Q: What does ML-r²SCAN give for the (110) surface of Th4Te3 in I-43d?
A: The surface energy σ is 0.92 J m⁻².

Task: estimate the ML-r²SCAN result for the (01-12) surface of Tm-Rh-Sn compound Tm2Rh3Sn in R-3m, no. 166.
Answer: surface energy σ 1.57 J m⁻²

Q: What does ML-r²SCAN give for the (110) surface of lithium yttrium boride (LiYB4) in Cmmm, no. 65?
A: The surface energy σ is 1.73 J m⁻².

Task: estimate the ML-r2SCAN+rVV10 result for the (11-20) surface of Mg-Ga-Ti compound MgGaTi in P-62m, no. 189.
Answer: surface energy σ 1.50 J m⁻²

Q: What does ML-r2SCAN+rVV10 give for the (221) surface of Rh-Cr-Al compound Rh2CrAl in Fm-3m, no. 225?
A: The surface energy σ is 2.63 J m⁻².

Task: estimate the ML-r2SCAN+rVV10 result for the (201) surface of B4O3N2 in P2_1/m, no. 11.
Answer: surface energy σ 0.96 J m⁻²

Task: estimate the ML-r²SCAN result for the (11-2) surface of Au-In compound Au5In4 in C2/m, no. 12.
Answer: surface energy σ 0.60 J m⁻²

Task: estimate the ML-r2SCAN+rVV10 result for the (01-12) surface of In2Ru8Fe2Ni5Si3 in R-3m, no. 166.
Answer: surface energy σ 2.47 J m⁻²